Values estimated by a neural network (not first-principles results):

[ML-r²SCAN] Cl4 H2 O2 Rb2 Se1 in Cmc2_1, #36: r2SCAN band gap without spin-orbit coupling = 3.06 eV
[ML-r²SCAN] Br5 In1 Pb2 in I4/mcm, #140: r2SCAN band gap without spin-orbit coupling = 2.77 eV
[ML-r²SCAN] K2 Nb2 O7 Ra1 in Fddd, #70: r2SCAN band gap without spin-orbit coupling = 2.23 eV
[ML-r²SCAN] Ac2 O7 Sn2 in Fd-3m, #227: r2SCAN band gap without spin-orbit coupling = 2.92 eV
[ML-r²SCAN] Be1 Mg3 Se4 in Ia-3, #206: r2SCAN band gap without spin-orbit coupling = 3.35 eV
[ML-r²SCAN] Cs10Sc3Mn3Ge3Br31 in P21/c: r2SCAN band gap without spin-orbit coupling = 2.17 eV
[ML-r²SCAN] Na4ZnSe3 in Cc: r2SCAN band gap without spin-orbit coupling = 2.21 eV
[ML-r²SCAN] F18 K1 Rb2 Ta3 in Pna2_1, #33: r2SCAN band gap without spin-orbit coupling = 6.52 eV
[ML-r²SCAN] Ba1 Br3 Cl7 K3 Sb1 in P2_1/c, #14: r2SCAN band gap without spin-orbit coupling = 1.24 eV
[ML-r²SCAN] As1 Be1 Cd1 H1 in P6_3mc, #186: r2SCAN band gap without spin-orbit coupling = 1.40 eV
[ML-r²SCAN] As2 Cd1 O13 P2 Si1 in P2_1/c, #14: r2SCAN band gap without spin-orbit coupling = 3.90 eV
[ML-r²SCAN] Al1 Bi3 Lu4 O8 Te4 in P-1, #2: r2SCAN band gap without spin-orbit coupling = 0.90 eV
[ML-r²SCAN] Ag1 Ba1 H12 Ir2 Rb2 in R-3m, #166: r2SCAN band gap without spin-orbit coupling = 1.12 eV
[ML-r²SCAN] O8 Rb3 Ru2 Tl1 in P-3m1, #164: r2SCAN band gap without spin-orbit coupling = 1.12 eV
[ML-r²SCAN] Mg2 Ni1 O7 Ti2 in Imm2, #44: r2SCAN band gap without spin-orbit coupling = 2.00 eV
[ML-r²SCAN] SrGa2As2 in P63/mmc: r2SCAN band gap without spin-orbit coupling = 0.17 eV
[ML-r²SCAN] Mg3 N2 O3 Ti1 Zn1 in Cm, #8: r2SCAN band gap without spin-orbit coupling = 1.90 eV
[ML-r²SCAN] Al4 O8 Ti1 in C2/m, #12: r2SCAN band gap without spin-orbit coupling = 2.75 eV
[ML-r²SCAN] Ca7 F2 H12 in P-6, #174: r2SCAN band gap without spin-orbit coupling = 4.38 eV
[ML-r²SCAN] C4Rb12N2O13Sr2 in P-1: r2SCAN band gap without spin-orbit coupling = 2.34 eV
[ML-r²SCAN] Ba2 O7 V2 in C2/m, #12: r2SCAN band gap without spin-orbit coupling = 3.73 eV
[ML-r²SCAN] Co1 Pr2 S2 Te2 in P-1, #2 (remark: 4f levels left out): r2SCAN band gap without spin-orbit coupling = 0.58 eV
[ML-r²SCAN] Mg4 O9 Ta2 in P-3c1, #165: r2SCAN band gap without spin-orbit coupling = 4.95 eV
[ML-r²SCAN] Ag3 Ca2 F3 Se3 Sr1 in Pm, #6: r2SCAN band gap without spin-orbit coupling = 1.37 eV